Estimates, from a fitted model

For each compound: ML-estimated forbidden gap [eV]; ML-estimated formation enthalpy [eV per atom]
Bi0.07Sb1.93S3: 1.60, -0.28
BaGa2As2O7: 4.25, -2.12
Hg4.96Cd0.04Cl2O4: 2.22, -0.58
Pd0.02Ru0.98C4S4: 2.53, 0.26
KO6W2Y: 0.87, -2.56
C2CuN2O2: 2.26, -0.22
Ba0.7Cs0.3Fe2Se3 (Cmcm): 0.41, -0.95
Sr0.9Ag0.1F2 (Fm-3m): 5.01, -3.92
Ba3Ho2P4Se16: 2.17, -1.15
HoFe0.38Cr0.62O3: 2.00, -3.07
monoclinic Sr2P6.65Ge0.35Br (P2_1/m, monoclinic): 1.92, -0.83
Ce0.92La0.08N: 0.99, -1.75
GaAs0.02P0.98: 2.23, -0.52
tetragonal Ba1.6Sr0.4TiSe2S2 (I4/mmm, tetragonal): 1.02, -1.99
DyCs0.04Rb0.96BeSe3: 2.67, -1.61
Cd3RbS6Ti2: 1.48, -1.17
In0.9Os0.1Sb: 0.33, -0.13
Na2O2Sr: 4.83, -2.15
Ba2GaScTe5: 0.98, -1.42
AlBi3CaTe7: 0.35, -0.51
CsNb3Se2O12: 3.48, -2.16
BClHg2N2: 2.56, -0.24
CeGa4LiSe8: 2.16, -1.10
As2CeO8P: 3.44, -2.35